Machine-learning estimates, not calculations

Q: What does ML-hybrid DFT (HSE06) give for the (Ta_Hf–Feᵢ) defect complex in monoclinic HfO₂?
A: The Eb (positive means attraction) for Ta_Hf• + Feᵢ••• -> (Ta_Hf-Feᵢ)•••• is -0.62 eV.

Task: estimate the ML-hybrid DFT (HSE06) result for the (Te_As–Liᵢ) defect complex in AlAs.
Answer: Eb (positive means attraction) for Te_As• + Liᵢ• + 2 e⁻ -> (Te_As-Liᵢ)× -0.07 eV

Task: estimate the ML-predicted hybrid DFT (HSE06) result for vacancy-mediated P diffusion on the N sublattice in AlN (+3 charge state).
Answer: migration barrier 3.2 eV

Task: estimate the ML-hybrid DFT (HSE06) result for interstitial O next to interstitial vanadium (V, which isn't a vacancy) in cubic Y2O3 in Ia-3 (remark: shallow levels aren't counted).
Answer: E(+1/0) - E_VBM 3.13 eV

Task: estimate the ML-hybrid DFT (HSE06) result for the (Cl_O–Fe_Al) defect complex in α-Al₂O₃ in R-3c.
Answer: Eb (positive means attraction) for Fermi energy at mid-gap 0.84 eV

Q: What does ML-predicted hybrid DFT (HSE06) give for the (Ca_Sr–Se_O) defect complex in tetragonal SrTiO₃?
A: The Eb (positive means attraction) for Ca_Sr× + Se_O× -> (Ca_Sr-Se_O)× is 0.01 eV.

Task: estimate the ML-estimated DFT (r2SCAN) result for vacancy-mediated Se diffusion on the Ni sublattice in fluorite-type NiSi₂.
Answer: migration barrier 3.06 eV

Task: estimate the ML-estimated DFT (r2SCAN) result for vacancy-mediated Fe diffusion on the N sublattice in WC-type TaN.
Answer: migration barrier 4.58 eV

Q: What does ML-estimated hybrid DFT (HSE06) give for the (S_O–Hᵢ) defect complex in monoclinic ZrO₂?
A: The Eb (positive means attraction) for S_O•• + Hᵢ• -> (S_O-Hᵢ)••• is 0 eV.

Q: What does estimated hybrid DFT (HSE06) give for the (Be_Ti–Cᵢ) defect complex in rutile TiO₂ in P4₂/mnm?
A: The Eb (positive means attraction) for Be_Ti′′ + Cᵢ′ -> (Be_Ti-Cᵢ)′′′ is 0.45 eV.

Task: estimate the estimated hybrid DFT (HSE06) result for the (As_Si–Te_O) defect complex in alpha-quartz SiO₂ in P3₂21 (remark: shallow levels aren't counted).
Answer: E(+1/-1) - E_VBM 4.37 eV

Q: What does ML-hybrid DFT (HSE06) give for the (Ge_Si–P_Si) defect complex in Si?
A: The Eb (positive means attraction) for Ge_Si× + P_Si• -> (Ge_Si-P_Si)• is -0.01 eV.

Q: What does ML-hybrid DFT (HSE06) give for the (Beᵢ–Kᵢ) defect complex in cubic In₂O₃?
A: The Eb (positive means attraction) for Beᵢ•• + Kᵢ• -> (Beᵢ-Kᵢ)••• is -0.53 eV.

Task: estimate the estimated hybrid DFT (HSE06) result for the (In_Si–Niᵢ) defect complex in zircon-type HfSiO₄ (remark: shallow levels aren't counted).
Answer: E(-1/-3) - E_VBM 6.78 eV

Q: What does ML-hybrid DFT (HSE06) give for the (Cl_N–V_N) defect complex in GaN (remark: shallow levels aren't counted)?
A: The E(+2/+1) - E_VBM is 2.24 eV.

Task: estimate the ML-estimated hybrid DFT (HSE06) result for the (Cl_O–V_Ge) defect complex in alpha-quartz GeO₂.
Answer: Eb (positive means attraction) for Cl_O• + V_Ge′′′′ -> (Cl_O-V_Ge)′′′ 4.46 eV

Q: What does surrogate hybrid DFT (HSE06) give for a pair made of a substitutional In impurity at the La site and vanadium at an interstitial site in hexagonal La₂O₃ (remark: shallow levels aren't counted)?
A: The E(+4/+3) - E_VBM is 1.03 eV.

Q: What does estimated DFT (r2SCAN) give for B interstitial migration in bixbyite Sc₂O₃ (-1 charge state)?
A: The migration barrier is 2.09 eV.

Task: estimate the ML-hybrid DFT (HSE06) result for the (Ba_Hf–Li_Zr) defect complex in HfZrO₄ in Pc (an ordered alloy) (remark: shallow levels aren't counted).
Answer: E(-1/-3) - E_VBM 1.91 eV

Q: What does ML-estimated hybrid DFT (HSE06) give for Be on C's site next to H on Si's site in 4H-SiC in P63mc (remark: shallow levels aren't counted)?
A: The E(+1/0) - E_VBM is 0.38 eV.

Q: What does ML-predicted hybrid DFT (HSE06) give for the (Sc_Sn–Coᵢ) defect complex in rutile SnO₂?
A: The Eb (positive means attraction) for Sc_Sn′ + Coᵢ•• -> (Sc_Sn-Coᵢ)• is 1.4 eV.

Task: estimate the estimated hybrid DFT (HSE06) result for the (Cuᵢ–Nᵢ) defect complex in cubic diamond (C) (remark: shallow levels aren't counted).
Answer: E(0/-1) - E_VBM 4.8 eV

Task: estimate the surrogate hybrid DFT (HSE06) result for the (Be_Ga–Mo_Ga) defect complex in β-Ga₂O₃ in C2/m.
Answer: Eb (positive means attraction) for Be_Ga′ + Mo_Ga••• -> (Be_Ga-Mo_Ga)•• 1.4 eV

Q: What does surrogate hybrid DFT (HSE06) give for Si on In's site next to interstitial Li in zinc-blende InP in F-43m?
A: The Eb (positive means attraction) for neutral defects is -0.4 eV.